Estimated by a model fitted to DFT

Compound  Symmetry  System  Method  Result
polar orthorhombic HfO2  -  In_Hf with a neighbouring V_Hf in charge state -5  surrogate r2SCAN  kinetic barrier to long-range diffusion 2.36 eV
β-Ga2O3  C2/m  F on O's site next to interstitial Na  estimated HSE06  binding energy (positive if they attract) (F_O(+1) + Na_i(+1) → F_O–Na_i(+2)) -0.38 eV
zinc-blende CdTe  -  W(i) in the 0 charge state  ML-estimated r2SCAN  activation energy for migration 0.83 eV
zinc-blende InP  -  interstitial H immediately neighbouring substitutional Zr on the In site  ML-estimated HSE06  binding energy (positive if they attract) (between neutral defects) 0.84 eV